Machine-learning estimates, not calculations

ML-predicted HSE06 gives substitutional Be on the Zn site complexed with substitutional Ge on the In site in IGZO (space group P2/m) (long-range-ordered alloy) a binding energy of the complex (neutral defects, energy released on pairing) of -0.01 eV.
ML-HSE06 predicts that substitutional Ba on the Zr site complexed with substitutional Ti on the Zr site in monoclinic zirconium dioxide has a binding energy of the complex (neutral defects, energy released on pairing) of 1.01 eV.